Learned estimates of DFT results (not first-principles results):

We ran ML-r2SCAN meta-GGA on SnZnAuZr (space group Pmmm, No. 47) and found that its reflectance (633 nm) is 50.1 %. When InPd₂RuTh₄ (space group R3̄m, No. 166) is calculated with ML-r2SCAN meta-GGA, the Poisson ratio is 0.400. We ran ML-r2SCAN meta-GGA on Au₄PdSr₅ (space group P4/mmm, No. 123) and found that its mean sound speed is 1.74 km/s. When In0.9375Al0.0625As/GaAs0.875Sb0.125 on GaSb(001) is calculated with ML-HSE06 + spin-orbit coupling, the estimated second layer's gap is 0.235 eV.